Estimated by a model fitted to DFT

Formula, Functional, Interfacial work of separation [J m⁻²]
YGe(010) on a TaB₂(10-11) substrate, surrogate r²SCAN+rVV10, 2.7